Surrogate-model predictions

- Hf2Ge (211) [I4/mcm] grown on GeF2 (011) [P212121]: estimated r2SCAN+rVV10 (remark: this method failed a lab check: work of separation) work of separation per unit area 1.83 J/m^2
- CoPt (001) [P4/mmm] grown on ScB12 (111) [Fm-3m]: estimated r2SCAN+rVV10 work of separation per unit area 5.91 J/m^2
- ZnF2 (110) [P42/mnm] grown on HfSe3 (001) [P21/m]: estimated r2SCAN+rVV10 work of separation per unit area 0.25 J/m^2
- W5Si3 (101) [I4/mcm] grown on MoS2 (0001) [P63/mmc]: estimated r2SCAN+rVV10 (remark: this method failed a lab check: work of separation) work of separation per unit area 1.06 J/m^2
- TmAu (110) [Pm-3m] grown on Li3Sb (100) [Fm-3m]: estimated r2SCAN+rVV10 (remark: this method failed a lab check: work of separation) work of separation per unit area 1.28 J/m^2
- PtCoO2 (0001) [R-3m] grown on Ba2ZrO4 (001) [I4/mmm]: estimated r2SCAN+rVV10 (remark: this method failed a lab check: work of separation) work of separation per unit area 1.7 J/m^2
- KYS2 (0001) [R-3m] grown on CaGeN2 (110) [I-42d]: estimated r2SCAN+rVV10 work of separation per unit area 0.54 J/m^2
- NbSi2 (0001) [P6222] grown on CoGe (110) [C2/m]: estimated r2SCAN+rVV10 work of separation per unit area 3.93 J/m^2
- Pmn21 AgCu2PS4(010) on P-3m1 BaMg2Bi2(10-11): estimated r2SCAN+rVV10 work of separation per unit area 0.51 J/m^2
- GaN (10-10) [P63mc] grown on Sr2Ge (100) [Pnma]: estimated r2SCAN+rVV10 work of separation per unit area 1.6 J/m^2
- Ni3Sn4 (20-1) [C2/m] grown on In2Ge2O7 (110) [C2/m]: estimated r2SCAN+rVV10 (remark: this method failed a lab check: work of separation) work of separation per unit area 1.11 J/m^2
- Rh (001) bonded to β-gallia-structured Al2O3 (100): estimated r2SCAN+rVV10 (remark: this method failed a lab check: a work of adhesion's change between two substrates) interface separation energy 0.93 J/m^2
- RuO2 (101) [P42/mnm] grown on LaCuO2 (11-20) [R-3m]: estimated r2SCAN+rVV10 (remark: this method failed a lab check: work of separation) work of separation per unit area 0.98 J/m^2
- Fd-3m SrPd2(100) on I4/mcm Cr5B3(001): estimated r2SCAN+rVV10 work of separation per unit area 3.38 J/m^2
- P6/mmm YCu5(0001) on Pm-3m CsPbBr3(100): estimated r2SCAN+rVV10 (remark: this method failed a lab check: work of separation) work of separation per unit area 1.19 J/m^2
- VNi3 (001) [I4/mmm] grown on Ag (100) [Fm-3m]: estimated r2SCAN+rVV10 work of separation per unit area 2.98 J/m^2
- I4/mmm Bi2O2Se(101) on Fm-3m Li2O(111): estimated r2SCAN+rVV10 work of separation per unit area 0.57 J/m^2
- Ni3Sn4 (001) [C2/m] grown on PaAs (100) [Fm-3m]: estimated r2SCAN+rVV10 work of separation per unit area 1.9 J/m^2
- In (101) bonded to B-terminated YB2 (0001): estimated r2SCAN+rVV10 (remark: this method has passed no lab check, and failed one on pairs that react) interface separation energy 2.43 J/m^2
- CuAl (10-1) [C2/m] grown on RbLaO2 (10-14) [R-3m]: estimated r2SCAN+rVV10 (remark: this method failed a lab check: work of separation) work of separation per unit area 1.42 J/m^2
- Ce (001) bonded to Sn-terminated Zr2SnC (0001): estimated r2SCAN+rVV10 (remark: this method has passed no lab check, and failed one on pairs that react) interface separation energy 2.92 J/m^2
- NiSb (10-10) [P63/mmc] grown on Pd4S (100) [P-421c]: estimated r2SCAN+rVV10 work of separation per unit area 2.81 J/m^2
- V2GaC (0001) [P63/mmc] grown on PtSi (011) [Pnma]: estimated r2SCAN+rVV10 work of separation per unit area 3.87 J/m^2
- Pd3B (001) [Pnma] grown on YFeO3 (100) [Pnma]: estimated r2SCAN+rVV10 (remark: this method failed a lab check: work of separation) work of separation per unit area 2.21 J/m^2
- Ba2ZrO4 (110) [I4/mmm] grown on YScO3 (110) [Pnma]: estimated r2SCAN+rVV10 work of separation per unit area 1.54 J/m^2
- MgPd (110) [Pm-3m] grown on Cu3NbSe4 (110) [P-43m]: estimated r2SCAN+rVV10 (remark: this method failed a lab check: work of separation) work of separation per unit area 1.21 J/m^2
- Ta2Si (112) [I4/mcm] grown on La (100) [Fm-3m]: estimated r2SCAN+rVV10 work of separation per unit area 2.88 J/m^2
- Pnma Ni2Ge(001) on Fm-3m Pt(110): estimated r2SCAN+rVV10 work of separation per unit area 4.72 J/m^2
- Pm-3m TmAu(110) on I4/mmm Sr2ZnN2(110): estimated r2SCAN+rVV10 (remark: this method failed a lab check: work of separation) work of separation per unit area 1.75 J/m^2
- W2C (010) [Pbcn] grown on Ir3Si (101) [I4/mcm]: estimated r2SCAN+rVV10 work of separation per unit area 5.26 J/m^2
- CoPt (100) [P4/mmm] grown on InSe (0001) [R3m]: estimated r2SCAN+rVV10 (remark: this method failed a lab check: work of separation) work of separation per unit area 1.12 J/m^2
- ZrNi3 (0001) [P63/mmc] grown on W (111) [Im-3m]: estimated r2SCAN+rVV10 work of separation per unit area 4.35 J/m^2